Estimates for ideal, clean interfaces

We ran ML-r2SCAN+rVV10 on Rh (110)/BaS (100) (remark: this method failed a lab check: work of separation) and found that its work of separation is 1.47 J m⁻².
We ran ML-r2SCAN+rVV10 on CdTe (110)/Sb2Se3 (100) and found that its work of separation is 0.21 J m⁻².
When Fd-3m Ti2C(111) on P-3m1 Ta2C(0001) is calculated with ML-r2SCAN+rVV10, the work of separation is 6.11 J m⁻².
When HfSi (110)/A15 W (100) is calculated with ML-r2SCAN+rVV10, the work of separation is 4.71 J m⁻².
When Zn (0001) on a tugarinovite-structured MoO2 (100) substrate is calculated with ML-r2SCAN+rVV10 (remark: this method has passed no lab check, and failed one on pairs that react), the work of separation is 0.76 J m⁻².
When R-3m SrZrN2(10-14) on R-3m Ge4As2Te7(0001) is calculated with ML-r2SCAN+rVV10, the work of separation is 0.66 J m⁻².
When Pnma IrGe(001) on P63/mmc Ta2AlC(0001) is calculated with ML-r2SCAN+rVV10, the work of separation is 4.46 J m⁻².
When Cu (110)/Ti9Se2 (010) is calculated with ML-r2SCAN+rVV10, the work of separation is 2.44 J m⁻².